Provenance: each value below was estimated by a machine-learned model emulating the named method, and none was calculated or measured. Some random noise has been added.

We report the estimated r2SCAN interface segregation energy (lowest-energy interface site minus semiconductor bulk site) for Bi at a site normally held by Si at the boundary between Si(001) and a film of Zn (hcp) (remark: an idealized interface) as -1.9 eV.
Question: For a defect pair in SiGe, ordered as zinc blende (the real alloy is random) with the Cd-on-Si substitution next to Ru at an interstitial site, what is the binding energy (separated minus paired, all defects neutral) in estimated HSE06? Answer: 1.7 eV.
The defect-pair binding energy for a pair of adjacent defects in GaSb comprising a vacant Ga site and the Au_Ga substitutional defect (remark: all defects neutral), according to estimated HSE06, is about -0.2 eV.
With exchange and correlation described by estimated HSE06, the defect binding energy (pair and separate parts all uncharged, positive means bound) for the Pd-on-Ga substitution with In substituting for Ga as its nearest neighbour in GaP is 0.6 eV.
Using estimated HSE06, we find that the vacancy-dopant cluster binding energy (amount by which the neutral cluster lies below all its isolated neutral parts) for a single InP2V defect in germanium is 4.1 eV.
In estimated r2SCAN, the segregation energy associated with Bi on a host lattice site where WSi2 meets Si(001) (remark: an idealized interface) is -0.81 eV.
Method: estimated HSE06; property: binding energy (separated minus paired, all defects neutral); structure: Zr substituting for Ge adjacent to the Hf-on-Ge substitution in SiGe (F-43m); value: 0.6 eV.
The estimated r2SCAN value of the bulk-to-interface transfer energy (dopant energy at the best interface site minus that in the semiconductor) for an extra Cr atom between lattice sites at the YPd3 (relaxed from COD 1522384)/Ge(001) interface (remark: an idealized interface) is -1.0 eV.
Q: What is the estimated HSE06 pair binding energy (energy of the isolated neutral defects minus that of the neutral pair) for the nearest-neighbour configuration of an extra vanadium atom between lattice sites and the Na interstitial in germanium? A: 0.9 eV.
In this work, the energy of segregation (dopant at the optimal interface site minus dopant in the semiconductor) for the Y3Si5/SiGe(001) interface with interstitial Ru (remark: an idealized interface) at the estimated r2SCAN level is about -2.82 eV.
The estimated HSE06 result for the vacancy-dopant cluster binding energy (amount by which the neutral cluster lies below all its isolated neutral parts) of the AsGa3V cluster in Ge is 3.18 eV.
System: Tl(0001) bonded to OsB2(110) (ruthenium diboride structure) with B at a dose of 4.5e14 cm^-2 in between (remark: this method has passed no lab check, and failed one on pairs that react); functional: estimated r2SCAN+rVV10; relaxed separation work: 1.4 J/m².
Evaluating the vacancy-dopant cluster binding energy (amount by which the neutral cluster lies below all its isolated neutral parts) for the dopant-decorated vacancy N2SnV in Ge with estimated HSE06 gives 3.83 eV.
Question: For the Sb(0001)-on-MnP-type NiGe(011) interface carrying Al impurities at 8.4e14 cm⁻² (remark: not checked against measurements), what is the work of separation (relaxed, with the impurity staying on whichever surface gives the lower energy) in estimated r2SCAN? Answer: 0.68 J/m2.
With estimated HSE06, the binding energy for Nb substituting for Ge directly beside Re substituting for Si in SiGe, ordered as zinc blende (the real alloy is random) (remark: all defects neutral) is about 2.53 eV.
The estimated HSE06 data give the association energy (energy released on pairing, with all species neutral) for the first-neighbour pair formed by the Cl-on-O substitution and substitutional Cu on the Al site in LaAlO3 (R-3c) as 4.66 eV.
